Estimated by a model fitted to DFT

Formula & Functional & Remark & Result \\
\hline
Pm-3m MgAg(100) on Fm-3m YSb(100) & ML-estimated r2SCAN+rVV10 & - & ideal work of separation (W$_{sep}$) 1.2 J/m² \\
Cu$_2$GeTe$_3$(010) [Imm2] on top of Ti$_2$InN(0001) [P6$_3$/mmc] & ML-estimated r2SCAN+rVV10 & - & ideal work of separation (W$_{sep}$) 2.6 J/m² \\
Pbam Y4C5(110) on Fm-3m PaN(100) & ML-estimated r2SCAN+rVV10 & - & ideal work of separation (W$_{sep}$) 2 J/m² \\
ScNi$_2$(100) [Fd-3m] on top of HfZrO$_4$(001) [P2$_1$] [ferroelectric hafnia (100)] & ML-estimated r2SCAN+rVV10 & this method failed a lab check: work of separation & ideal work of separation (W$_{sep}$) 2.5 J/m² \\
TiAlN$_2$(001) [P4/mmm] [rock salt (100)] on top of ZnGa$_2$O$_4$(100) [Fd-3m] & ML-estimated r2SCAN+rVV10 & this method failed a lab check: work of separation & ideal work of separation (W$_{sep}$) 3.2 J/m² \\
AlAs(110) [F-43m] on top of Rb$_2$O(111) [Fm-3m] & ML-estimated r2SCAN+rVV10 & - & ideal work of separation (W$_{sep}$) 0.4 J/m² \\
OsAs$_2$(010) [Pnnm] on top of AgAlSe$_2$(103) [I-42d] & ML-estimated r2SCAN+rVV10 & - & ideal work of separation (W$_{sep}$) 1 J/m² \\
Pnma PbCl2(001) on P4/nmm LaCuOSe(100) & ML-estimated r2SCAN+rVV10 & - & ideal work of separation (W$_{sep}$) 0.7 J/m² \\
Ru(0001) bonded to In$_2$O$_3$(11−20) (corundum structure) & ML-estimated r2SCAN+rVV10 & this method failed a lab check: a work of adhesion's change between two substrates & separation work 2.1 J/m² \\
NbTe$_4$(100) [P4/mcc] on top of LaBi(100) [Fm-3m] & ML-estimated r2SCAN+rVV10 & - & ideal work of separation (W$_{sep}$) 0.7 J/m² \\
HfTe$_2$(0001) [P-3m1] on top of Fe$_3$O$_4$(110) [Fd-3m] & ML-estimated r2SCAN+rVV10 & - & ideal work of separation (W$_{sep}$) 0.6 J/m² \\
Cmcm NbB(010) on Pnma PbCl2(100) & ML-estimated r2SCAN+rVV10 & this method failed a lab check: work of separation & ideal work of separation (W$_{sep}$) 1.5 J/m² \\
Bi(0001) bonded to Sr$_2$TiO$_4$(001) (K2NiF4 type) & ML-estimated r2SCAN+rVV10 & this method failed a lab check: a work of adhesion's change between two substrates & separation work 0.4 J/m² \\
P-6m2 TaN(11-20) on I4/mmm NbPd3(112) & ML-estimated r2SCAN+rVV10 & - & ideal work of separation (W$_{sep}$) 4.5 J/m² \\
PdCoO$_2$(0001) [R-3m] on top of Bi$_2$O$_3$(010) [P2$_1$/c] & ML-estimated r2SCAN+rVV10 & this method failed a lab check: work of separation & ideal work of separation (W$_{sep}$) 1.4 J/m² \\
Ce(001) bonded to MoB$_2$(01−12) (rhombohedral MoB$_2$ type) & ML-estimated r2SCAN+rVV10 & this method has passed no lab check, and failed one on pairs that react & separation work 3.5 J/m² \\
Pnma NiGe(001) on P6/mmm LaCu2(0001) & ML-estimated r2SCAN+rVV10 & - & ideal work of separation (W$_{sep}$) 2.8 J/m² \\
SrRuO$_3$(010) [Pnma] on top of NiAl(110) [Pm-3m] & ML-estimated r2SCAN+rVV10 & - & ideal work of separation (W$_{sep}$) 2.7 J/m² \\
TaP(101) [I4$_1$md] on top of PbS(100) [Fm-3m] & ML-estimated r2SCAN+rVV10 & this method failed a lab check: work of separation & ideal work of separation (W$_{sep}$) 1.7 J/m² \\
HoRh(100) [Pm-3m] on top of NbSb$_2$(10-1) [C2/m] & ML-estimated r2SCAN+rVV10 & - & ideal work of separation (W$_{sep}$) 2.7 J/m² \\
P63/mmc CuS(0001) on P3121 IrGe4(10-11) & ML-estimated r2SCAN+rVV10 & - & ideal work of separation (W$_{sep}$) 1.5 J/m² \\
KLaO$_2$(0001) [R-3m] on top of ZnS(110) [F-43m] & ML-estimated r2SCAN+rVV10 & - & ideal work of separation (W$_{sep}$) 0.2 J/m² \\
Ca(111) [Fm-3m] on top of CaI$_2$(0001) [P-3m1] & ML-estimated r2SCAN+rVV10 & this method failed a lab check: work of separation & ideal work of separation (W$_{sep}$) 0.2 J/m² \\
P42/n Nb3Si(100) on Fm-3m Cs2SnCl6(100) & ML-estimated r2SCAN+rVV10 & this method failed a lab check: work of separation & ideal work of separation (W$_{sep}$) 0.9 J/m² \\